Approximate values from a learned model:

formula & theory & valence offset (film less substrate) [eV] \\
\hline
chalcopyrite MgGeAs2(001)/cubic ZnTe(110) & ML-r2SCAN+rVV10 with HSE06 band edges & 0.10 \\
rhombohedral CaSnF6(01-12)/zircon-type NbBO4(110) & ML-r2SCAN+rVV10 with HSE06 band edges & -2.58 \\
orthorhombic YCuS2(100)/hexagonal MoTe2(0001) & ML-r2SCAN+rVV10 with HSE06 band edges & -0.91 \\
cubic GaSb(110)/tetragonal BaS3(101), fit 2 & ML-r2SCAN+rVV10 with HSE06 band edges & 1.42 \\
cubic ZnTe(110)/high-temperature hexagonal BaAl2O4(0001) & ML-r2SCAN+rVV10 with HSE06 band edges & 2.74 \\
P63/mmc MoTe2(0001) on I41/a SrWO4(001) & ML-r2SCAN+rVV10 with HSE06 band edges & 3.14 \\
tetragonal CdGeAs2(110)/rhombohedral LiNbO3(11-20) & ML-r2SCAN+rVV10 with HSE06 band edges & 3.88 \\
cubic Li2S(111)/cubic K2PdCl6(111) & ML-r2SCAN+rVV10 with HSE06 band edges & 1.31 \\
rhombohedral YOF(0001)/cubic Si(110) & ML-r2SCAN+rVV10 with HSE06 band edges & -3.56 \\
C2/m Al2O3(100) on Fm-3m KH(100) & ML-r2SCAN+rVV10 with HSE06 band edges & -1.80 \\
P-3m1 HfS2(0001) on Cmcm InBr(010) & ML-r2SCAN+rVV10 with HSE06 band edges & -1.65 \\
P-3m1 CaZn2P2(0001) on Pnma TlAgTe(100) & ML-r2SCAN+rVV10 with HSE06 band edges & 0.12 \\
trigonal HfS2(0001)/cubic SrN2O6(111) & ML-r2SCAN+rVV10 with HSE06 band edges & 3.15 \\
hexagonal CdS(10-10)/orthorhombic LaOS(110) & ML-r2SCAN+rVV10 with HSE06 band edges & -1.52 \\
Cccm SrGa2Te4(010) on P3121 BaZnO2(01-12) & ML-r2SCAN+rVV10 with HSE06 band edges & 1.59 \\
cubic C(100)/cubic ScPtSb(100) & ML-r2SCAN+rVV10 with HSE06 band edges & -1.32 \\
P-6m2 InSe(0001) on Fm-3m BaF2(111) & ML-r2SCAN+rVV10 with HSE06 band edges & 3.40 \\
Pnma CaSnO3(100) on I-42d CuInS2(103) & ML-r2SCAN+rVV10 with HSE06 band edges & -2.77 \\
ferroelectric orthorhombic HfO2(110)/rhombohedral TlBiTe2(0001) & ML-r2SCAN+rVV10 with HSE06 band edges & -3.01 \\
Imma Zn2SnO4(001) [spinel (100)] on P21/m TiS3(001) & ML-r2SCAN+rVV10 with HSE06 band edges & -0.53 \\
cubic RbBr(110)/rhombohedral RbLuO2(0001) & ML-r2SCAN+rVV10 with HSE06 band edges & -3.88 \\
α-CaF2(110)/scheelite-type CaWO4(001) & ML-r2SCAN+rVV10 with HSE06 band edges & -1.48 \\
tetragonal CdSnP2(101)/monoclinic ZnSiO3(100) & ML-r2SCAN+rVV10 with HSE06 band edges & 2.58 \\
P63cm YInO3(11-20) on 6H SiC(10-10) & ML-r2SCAN+rVV10 with HSE06 band edges & -1.97 \\